Surrogate-model predictions

{"formula": "Ni3Si(100) [Pm-3m]/TeO2(100) [P41212] interface", "xc": "ML-predicted r²SCAN+rVV10", "remark": "this method failed a lab check: work of separation", "ideal work of separation [J/m^2]": 1.58}
{"formula": "P-3m1 SrMg2N2(10-11) on R-3m NaLuS2(10-14)", "xc": "ML-predicted r²SCAN+rVV10", "ideal work of separation [J/m^2]": 0.66}
{"formula": "NbPd3(101) [I4/mmm]/BaSe3(101) [P-421m] interface", "xc": "ML-predicted r²SCAN+rVV10", "remark": "this method failed a lab check: work of separation", "ideal work of separation [J/m^2]": 3.13}
{"formula": "LaAlO3(10-14) [R-3c]/K3AuO(110) [Pm-3m] interface", "xc": "ML-predicted r²SCAN+rVV10", "ideal work of separation [J/m^2]": 0.61}
{"formula": "P-3m1 Ti2O(0001) on Fm-3m Cu(110)", "xc": "ML-predicted r²SCAN+rVV10", "ideal work of separation [J/m^2]": 4.1}
{"formula": "LaRh(010) [Cmcm]/YGe3(001) [Cmcm] interface", "xc": "ML-predicted r²SCAN+rVV10", "ideal work of separation [J/m^2]": 1.93}
{"formula": "MoN(10-10) [P63mc]/TbMg(100) [Pm-3m] interface", "xc": "ML-predicted r²SCAN+rVV10", "ideal work of separation [J/m^2]": 3.47}
{"formula": "Fm-3m CrN(100) on P-4m2 InGaSb2(100) [zincblende (110)]", "xc": "ML-predicted r²SCAN+rVV10", "ideal work of separation [J/m^2]": 0.71}